Estimates, from a fitted model

For each compound: ML-estimated band gap energy [electron-volts]; ML-estimated modulus of compression [GPa]; ML-estimated volume per atom [Å^3]; ML-estimated dielectric constant; ML-estimated enthalpy of formation from the elements [eV/atom]
CsScSe1.8S0.2O6 5.17 33.5 17.04 9 -2.0
Na0.2Ag0.8F 3.04 56 14.59 8 -1.5
LaNb6.2P0.8O19 3.54 157 12.76 52 -2.9
trigonal V2YCs3O8 [P-3m1] 3.64 44.0 19.07 12 -2.8
ZnLi2SiS4 3.96 51 19.34 7.4 -1.2
Ga1.85Cu0.28Se2.72 1.90 46.0 23.8 10 -0.73
Cd2DyVO6 3.06 114 13.53 13 -2.4
Mg11P19 1.89 57 20.0 13 -0.55
TbIn3Se6 1.00 49.3 25.9 21 -1.0
Sn3As4 0.58 48.1 24.5 31 -0.10
cubic WAgTaO6 [Fd-3m] 3.26 123 12.91 34 -2.2
Ga0.74In0.26As0.35P0.65 1.90 78 22.3 12 -0.46
Ca2CClO2 5.20 60 16.45 8 -2.5
Zn2GaNiS4 2.15 74 19.13 10 -0.9
Fe0.04Gd1.96S2O 2.65 93 19.93 18 -2.9
Si0.02Ge0.98Se2 2.34 19.8 27.6 9 -0.35
YPdSb0.3Bi0.7 0.09 92 23.9 22 -1.1
Sr6Te5S 3.45 39.6 35.0 10 -2.0
Zn0.06Cd0.94Cr2O4 2.65 199 11.24 10 -2.1
CrCsS6P2 1.85 19.6 24.6 8 -0.78
Ca0.05Zn0.95O 3.27 135 12.26 9 -1.9
monoclinic In2Ag2Te3Se [C2] 0.98 37.4 31.3 11 -0.33
Cu2BaGeAs2S2 1.49 59 21.9 14 -0.68
Cu0.18Hf0.85Zr0.15Te2 0.26 44.1 28.1 28 -0.9
Y3.25Pr0.75TiSe4O4 0.34 79 19.24 27 -2.9
AlRbSe2 3.53 19.1 30.7 7.4 -1.4
monoclinic Y0.61Bi1.39Se3 [C2/m] 0.55 44.0 28.0 60 -0.8
TlIn0.5Sb0.5Te2 0.50 24.4 32.8 67 -0.29
Cu3GaTiS4 1.79 73 18.31 10 -0.80
Ba(MgN)2 2.32 82 15.97 18 -0.8
Mg4Sb0.1Ta1.9O9 4.99 155 10.76 12 -3.1
LiNb3Eu4O12 1.92 136 12.88 32 -3.2